Estimated by a model fitted to DFT

| Crystal | Case | Functional | Binding energy for Al_Zr⁰ + Ba_Zr⁰ -> (Al_Zr–Ba_Zr)⁰ (positive if bound) [eV] |
|---|---|---|---|
| monoclinic ZrO₂ | aluminum on the zirconium site paired with barium on the zirconium site | ML-HSE06 | 1.89 |